Machine-learning estimates for real and hypothetical materials (not calculations).

| Compound | Symmetry | Functional | Formation energy per atom [eV/atom] |
|---|---|---|---|
| FeSb₃O₇ | C222₁, no. 20 | ML-r2SCAN+rVV10 | -1.4 |